formula & symmetry & system & functional & remark & result \\
\hline
Fm-3m LaN(100) on I4/mmm CaO2(001) & - & - & ML-r2SCAN+rVV10 & this method failed a lab check & work of separation (WoS) 1.25 J/m2 \\
amorphous Co58Ti34W8 & - & - & ML-r2SCAN & a learned potential made the glass & formation energy per atom -0.06 eV/atom \\
BaAl2ZnO5 & Cm & - & ML-r2SCAN & - & electron band mass 0.42 m0 \\
orthorhombic Cu$_2$CdGeSe$_2$S$_2$ & Fmm2, orthorhombic & Al on the Ge site & ML-r2SCAN with HSE06 band edges & further charges may be stable & trap level E$_t$ − E$_v$ (0/−1) 0.03 eV \\
MoAg$_2$Se$_4$ bilayer & - & - & ML-r2SCAN+rVV10 & this method failed a lab check & reversible work of separation per unit interface area 0.290 J/m2 \\
amorphous aluminum silicon strontium oxynitride (Si/(Al+Si+Sr) = 0.44, Sr/(Al+Si+Sr) = 0.11, N/(N+O) = 0.3) & - & - & an ML model of a learned potential & - & ρ 3.01 g/cm^3 \\
amorphous Ge$_{0.26}$Si$_{0.31}$Te$_{0.43}$ & - & - & ML-r2SCAN with HSE06's shift & a learned potential made the glass; this method failed a lab check & predicted Tauc-plot optical bandgap 0.72 eV \\
amorphous silicon scandium lanthanum oxynitride (Sc/(Si+Sc+La) = 0.21, La/(Si+Sc+La) = 0.05, N/(N+O) = 0.4) & - & - & an ML model of a learned potential & - & ρ 3.13 g/cm^3 \\
tetragonal Ca$_3$Mg$_2$ & I4/mmm, tetragonal & - & ML-optB86b-vdW & - & formation energy from the elements -0.06 eV/atom \\
monoclinic Sm$_5$As$_2$O$_{10}$Cl & P2$_1$/c, monoclinic & - & ML-r2SCAN & - & high-frequency relative permittivity 4.09 \\
L10 NbIr(101)/sillenite Bi$_{12}$GeO$_{20}$(100) & - & - & ML-r2SCAN+rVV10 & this method failed a lab check & work of separation (WoS) 2.81 J/m2 \\
monoclinic K$_4$Nb$_2$O$_7$ (401) surface & C2/m, monoclinic & - & ML-r2SCAN & - & surface energy per unit area 0.35 J/m2 \\